Estimates, from a fitted model

Columns: ML-estimated band-gap energy [eV]; ML-estimated thermal conductivity [W/(m K)]; ML-estimated heat of formation [eV/atom]
Ag6AsBrS5 is 1.4, 0.236, -0.19
K2Te6OsPt3 is 0.59, 2.05, -0.48
K6YbTaCu3O10 is 2.0, 2.02, -2.04
Na0.36K0.64Ag2PS4 is 2.9, 0.423, -0.58
Fe2.82In0.18O4 is 1.6, 6.0, -1.68
Cu3HoLiSe4 is 1.6, 1.09, -0.96
CdTe0.25Se0.75 is 1.5, 3.20, -0.66
Gd4O11V2 is 3.3, 2.51, -3.37